Estimates, from a fitted model

# ML-estimated unit-cell parameter a [Å]
SiCrAgS4 (P-3m1) is 6.78
F₆FeMgRb (Fd3̄m, No. 227) is 9.20
CdFe₂Sb₂(VO₄)₆ (R3̄, No. 148) is 8.65
SiK₂ (P6₃/mmc, No. 194) is 7.32
NaBr₀.₉Cl₀.₁O₃ (P2₁3, No. 198) is 7.54
Ho₄ZnIn (F4̄3m, No. 216) is 9.12
DySc4Co3S12 (Pn-3) is 10.51
Rb3Ge2As3 (R-3m) is 8.17